Read every value below as a machine-learned estimate of what the stated method would give, not as a calculation or measurement. Some random noise has been added.

For reference, the ML-estimated HSE06 interstitial trapping energy (energy before capture minus energy after, neutral charge states throughout) for the complex formed when a single Zr interstitial joins a complex of one vacancy and two P on adjoining lattice sites in germanium is 3.1 eV.
Checked the ML-estimated HSE06 E_b for neutral defects (positive if bound) for the Cr–N complex (Cr_Si–N_i) in diamond cubic elemental silicon (Fd-3m, no. 227) and got about 2.51 eV.
For the Eb (positive means attraction) for neutral pair from neutral constituents for the P_Ge-Te_Ge associate in α-Ge, the ML-estimated HSE06 value is about 0.9 eV.
The ML-estimated r²SCAN result for the separation energy per unit area (after relaxation, impurity kept on the side that minimizes the energy) of Ta3N5 (110) coated with Cu (001), with C at an areal density of 8.9 nm^-2 at the boundary (remark: not checked against measurements) is 0.5 J m⁻².
The table lists the ML-estimated HSE06 binding energy (positive means attraction) for neutral defects for the B–Ag complex (B_Sc–Ag_i) in cubic scandium(III) oxide (Ia-3, No. 206) as 2.39 eV.
What does ML-estimated r2SCAN+rVV10 give for the relaxed separation energy per unit area of the Sb (0001)/C54-type TiSi2 (001) junction incorporating 1.2e15 atoms/cm² of H (remark: this method has passed no lab check, and failed one on pairs that react)? about 0.6 J m⁻².
